Estimates only: a machine-learned model predicted what each named method would give, and no value below is a calculation or measurement. Some random noise has been added.

Using surrogate r2SCAN, we find that the relaxed work of separation (impurity left on the energetically preferred surface) for the Pt(111)/ZrO2(001) (tetragonal zirconia structure) boundary decorated with Si at an areal density of 7.7 nm^-2 (remark: not checked against measurements) is 1.1 J/m².
The relaxed separation work (lower of the values for leaving the impurity on the film or on the substrate) for Cr(110) on LaOBr(001) (matlockite structure) with 9.7 Cl atoms per square nanometre between them (remark: this method failed a lab check: a work of adhesion's change between two substrates), according to surrogate r2SCAN+rVV10, is 0.35 J/m2.
Density functional theory with surrogate r2SCAN+rVV10 puts the relaxed work of adhesion for the Ni(111)/LiTaO3(11-20) (lithium niobate structure) interface after the addition of H at a coverage of 1/2 ML (remark: this method failed a lab check: a work of adhesion's change between two substrates) at 0.70 J/m².
The short answer is that the surrogate r2SCAN work of separation for TiN(001) on rock salt-type MgO(110) with 8.0 atoms/nm² of C between them (remark: not checked against measurements) is 1.0 J/m2.
The entry for the Al(001)/corundum-type Al2O3(0001) junction incorporating 9.2 atoms/nm² of C (remark: this method failed a lab check: a work of adhesion's change between two substrates) records the surrogate r2SCAN+rVV10 relaxed work of separation as about 0.59 J/m².
With surrogate r2SCAN+rVV10, the relaxed separation work (lower of the values for leaving the impurity on the film or on the substrate) for the Mg(0001)/β-YF3-type YF3(010) boundary decorated with C at a dose of 8.1e14 cm^-2 (remark: this method failed a lab check: a work of adhesion's change between two substrates) is 0.6 J/m2.
For Rh(111) on β-NaFeO2-type LiGaO2(010) with N at an areal density of 6.2 nm^-2 trapped beneath the film (remark: this method failed a lab check: a work of adhesion's change between two substrates), the surrogate r2SCAN+rVV10 work of separation (relaxed, with the impurity staying on whichever surface gives the lower energy) is 1.1 J/m2.
Note that the surrogate r2SCAN+rVV10 relaxed work of separation (cost per unit area of detaching the film, with the impurity on the more favourable face) for RuAl(110) on CrB-type NbB(111) with 0.70 ML of B trapped beneath the film (remark: this method has passed no lab check, and failed one on pairs that react) is 4.06 J/m2.
The surrogate r2SCAN+rVV10 prediction for the relaxed work of adhesion of Cr(110)/niobium monoxide-type NbO(110) with 2.7e14 atoms/cm² of H between film and substrate (remark: this method has passed no lab check, and failed one on pairs that react) is about 3.2 J/m2.
